Surrogate-model predictions

## cubic SrMg(111) grown on hexagonal YCu₅(10-10)
ML-predicted r2SCAN+rVV10 results
interfacial work of separation: 2.17 J/m2

## P-3m1 SiTe2(0001) on R-3m GeSb2Te4(0001)
ML-predicted r2SCAN+rVV10 results
remark: this method failed a lab check: work of separation
interfacial work of separation: 0.25 J/m2

## cubic GaAs(100) grown on sulvanite-type Cu₃VSe₄(100)
ML-predicted r2SCAN+rVV10 results
interfacial work of separation: 0.94 J/m2

## hexagonal WN(10-10) grown on orthorhombic VB(010)
ML-predicted r2SCAN+rVV10 results
interfacial work of separation: 5.23 J/m2

## cubic Ta₃Al₂C(110) grown on L21 Co₂FeAl(110)
ML-predicted r2SCAN+rVV10 results
interfacial work of separation: 3.84 J/m2

## cubic RbCaF₃(100) grown on hexagonal GaN(10-10)
ML-predicted r2SCAN+rVV10 results
interfacial work of separation: 1.12 J/m2

## monoclinic Pt₃Si(110) grown on hexagonal Pd₂Ge(11-21)
ML-predicted r2SCAN+rVV10 results
interfacial work of separation: 3.05 J/m2

## β-MoTe₂(001) grown on tetragonal La₂O₂Te(103)
ML-predicted r2SCAN+rVV10 results
remark: this method failed a lab check: work of separation
interfacial work of separation: 0.43 J/m2

## α-Ta(110) grown on hexagonal Nb₃Se₄(11-20)
ML-predicted r2SCAN+rVV10 results
interfacial work of separation: 2.29 J/m2

## rhombohedral RbHoSe₂(0001) grown on cubic Rb₂PbCl₆(111)
ML-predicted r2SCAN+rVV10 results
interfacial work of separation: 0.49 J/m2

## tetragonal BiOI(001) grown on cubic ZnAl₂O₄(100)
ML-predicted r2SCAN+rVV10 results
interfacial work of separation: 0.46 J/m2

## orthorhombic SrSn(010) grown on cubic YPd₃(111)
ML-predicted r2SCAN+rVV10 results
interfacial work of separation: 1.62 J/m2

## interface between TiAl(101) and CaWO₄(001)
ML-predicted r2SCAN+rVV10 results
remark: this method failed a lab check: a work of adhesion's change between two substrates
interfacial work of separation: 1.44 J/m2

## α-Al(111) grown on SiO₂(110) [I-42d]
ML-predicted r2SCAN+rVV10 results
remark: this method failed a lab check: work of separation
interfacial work of separation: 1.48 J/m2

## Fm-3m Ag(100) on Cmcm YGe3(010)
ML-predicted r2SCAN+rVV10 results
interfacial work of separation: 1.99 J/m2

## interface between Ru(0001) and ZnGa₂O₄(001)
ML-predicted r2SCAN+rVV10 results
remark: this method failed a lab check: a work of adhesion's change between two substrates
interfacial work of separation: 1.59 J/m2

## anti-ThCr2Si2-type Gd₂BiO₂(101) grown on tetragonal MnIr(110)
ML-predicted r2SCAN+rVV10 results
interfacial work of separation: 2.19 J/m2

## cubic RuAl(100) grown on tetragonal LaCuOSe(100)
ML-predicted r2SCAN+rVV10 results
remark: this method failed a lab check: work of separation
interfacial work of separation: 2.4 J/m2

## cubic LaPt₂(111) grown on cubic Si(110)
ML-predicted r2SCAN+rVV10 results
remark: this method failed a lab check: work of separation
interfacial work of separation: 2.99 J/m2

## rhombohedral Ti₈C₅(01-12) grown on cubic ScSe(100)
ML-predicted r2SCAN+rVV10 results
interfacial work of separation: 1.4 J/m2

## tetragonal Ta₅Ge₃(110) grown on cubic HoTl(100)
ML-predicted r2SCAN+rVV10 results
interfacial work of separation: 3.42 J/m2

## cubic ZnS(100) grown on cubic MnSe(100)
ML-predicted r2SCAN+rVV10 results
interfacial work of separation: 0.98 J/m2

## cubic Ir(100) grown on cubic Na₂Se(110)
ML-predicted r2SCAN+rVV10 results
remark: this method failed a lab check: work of separation
interfacial work of separation: 1.44 J/m2

## hexagonal NbB₂(0001) grown on fluorite-type PtIn₂(111)
ML-predicted r2SCAN+rVV10 results
interfacial work of separation: 2.97 J/m2